Provenance: each value below was estimated by a machine-learned model emulating the named method, and none was calculated or measured. Some random noise has been added.

Note on the nearest-neighbour pair of the Ta_Ga substitutional defect and the C_Sb substitutional defect in zinc-blende GaSb (remark: all defects neutral): pair binding energy with ML-HSE06 is about 1.8 eV.
For the binding energy of an extra Li atom between lattice sites immediately neighbouring substitutional Si on the F site in CaF2 (remark: all defects neutral), ML-HSE06 yields 2.8 eV.
The ML-HSE06 data give the pair binding strength (energy by which the neutral pair lies below its separate neutral constituents) for WS2 (P63/mmc) containing substitutional As on the S site and the Ta_i defect as nearest neighbours as 2.0 eV.
ML-HSE06 binding energy (neutral pair relative to its separate neutral parts, positive if bound) for Pd at an interstitial site taken up by a vacancy left by a missing Ti atom in TiO2 (I41/amd): 5.57 eV.
Note on the 1NN complex of the Li_i defect with an empty As lattice site in zinc-blende BAs: association energy (energy released on pairing, with all species neutral) with ML-HSE06 is 2.0 eV.
We report the ML-HSE06 defect-pair binding energy for the W monovacancy and the Sc_W substitutional defect side by side in bulk 2H-WSe2 (remark: all defects neutral) as 0.17 eV.
Question: For the Mo_i defect and one Hf atom in place of a host Si atom in adjacent positions in the 3C-SiC lattice, what is the binding energy (energy released when two neutral defects form a neutral pair) in ML-HSE06? Answer: 0.65 eV.
Note on the nearest-neighbour configuration of B at a site normally held by Si and substitutional Li on the Zr site in ZrSiO4 (I41/amd): neutral binding energy (referenced to the two isolated neutral defects, positive if pairing is favoured) with ML-HSE06 is 1.3 eV.
When the nearest-neighbour pair of the As-on-Ga substitution and S at an interstitial site in GaSb is treated with ML-HSE06, the defect-pair binding energy (all species neutral, positive for attraction) is 0.7 eV.
For one As atom in place of a host O atom immediately neighbouring the Zr interstitial in Si2N2O (Cmc21) (remark: all defects neutral), the ML-HSE06 pair binding energy is about 5.1 eV.
For a pair of adjacent defects in zinc-blende ZnSe comprising the Bi_Zn substitutional defect and a vacant Zn site (remark: all defects neutral), the ML-HSE06 binding energy is about 2.94 eV.
For SrTiO3 containing Re substituting for Ti and substitutional N on the O site as nearest neighbours, the ML-HSE06 binding energy (energy released when two neutral defects form a neutral pair) is about 1.7 eV.
Method: ML-HSE06; property: association energy (energy released on pairing, with all species neutral); structure: interstitial Ni in the first coordination shell of the Te-on-Se substitution in bulk 2H-WSe2; value: 0.31 eV.
Q: What is the ML-HSE06 binding energy for a single As atom replacing O with Bi occupying one O site as its nearest neighbour in TiO2 (I41/amd) (remark: all defects neutral)? A: about 2.07 eV.
In the case of an adsorbed Hf atom in the first coordination shell of substitutional F on the Se site in monolayer MoSe2, the neutral-pair binding energy from ML-HSE06 is about 2.98 eV.
